Estimated by a model fitted to DFT

W(110) [Im-3m]/rhombohedral SrCN$_2$(11-20) interface | ML-predicted r2SCAN+rVV10 (remark: this method failed a lab check: work of separation) | work of separation 1.02 J m-2
P63/mmc Mg(10-10) on R-3c LaCuO3(10-14) | ML-predicted r2SCAN+rVV10 | work of separation 5.34 J m-2
orthorhombic SrCaSn(100)/tetragonal Ba$_2$HfS$_4$(001) interface | ML-predicted r2SCAN+rVV10 | work of separation 0.98 J m-2
hexagonal V$_2$AlC(0001)/cubic Mg$_2$Sn(111) interface | ML-predicted r2SCAN+rVV10 (remark: this method failed a lab check: work of separation) | work of separation 2.51 J m-2
hexagonal Nb$_4$AlC$_3$(0001)/orthorhombic Ag$_3$Sn(100) interface | ML-predicted r2SCAN+rVV10 | work of separation 3.55 J m-2
RuAl(110) on LaOBr(001) (matlockite structure) | ML-predicted r2SCAN+rVV10 (remark: this method failed a lab check: a work of adhesion's change between two substrates) | work of separation 0.48 J m-2
orthorhombic Pb$_2$OClF(010)/rhombohedral CsGeI$_3$(11-20) interface | ML-predicted r2SCAN+rVV10 | work of separation 0.25 J m-2
hexagonal NiAs(10-10)/hexagonal CuS(0001) interface | ML-predicted r2SCAN+rVV10 | work of separation 1.09 J m-2